Estimates, from a fitted model

For each compound: ML-estimated elastic constant C33 [GPa]; ML-estimated Debye characteristic temperature [kelvins]; ML-estimated enthalpy of formation [eV/atom]; ML-estimated room-temperature thermal conductivity [W/(m K)]; ML-estimated Young's modulus [GPa]
Sr₀.₀₅Mg₀.₉₅SnO₃ = 272, 572, -2.44, 7.5, 229
Sr(HO)₂ = 35.5, 337, -2.01, 8.1, 48.4
MnF₄ (manganese tetrafluoride) = 34.8, 315, -2.33, 2.69, 42.2
NiCrO₂ = 472, 502, -1.70, 43.8, 190
La₂GaCrO₆ = 321, 478, -3.12, 3.35, 208
YIn2 = 101, 230, -0.56, 16.1, 83
OZn2 = 144, 291, -0.97, 8.3, 67
TlTcO4 = 33.1, 164, -1.34, 1.27, 22.2